All results below come from a machine-learned surrogate that estimates what the named method would give; none is a calculation or measurement. Some random noise has been added.

As for one Hf atom in an interstitial position next to O at an interstitial site in 3C-SiC, the binding energy (separated minus paired, all defects neutral) with ML-predicted HSE06 comes out at 2.55 eV.
When the Cu(001)/ZrO2-ended BaZrO3(001) (cubic perovskite structure) boundary decorated with 3.4 atoms/nm² of O (remark: this method failed a lab check: a work of adhesion's change between two substrates) is treated with ML-predicted r2SCAN+rVV10, the separation energy per unit area (after relaxation, impurity kept on the side that minimizes the energy) is about 1.2 J/m².
ML-predicted HSE06 neutral-state binding energy for a vacancy on the Mo sublattice next to the Hf_Te substitutional defect in monolayer MoTe2: 2.7 eV.
The total binding energy (energy released on assembling the neutral cluster from isolated neutral defects) for a vacant site bordered by one B and one Se in substitutional positions in Ge (Fd-3m), according to ML-predicted HSE06, is about 2.4 eV.
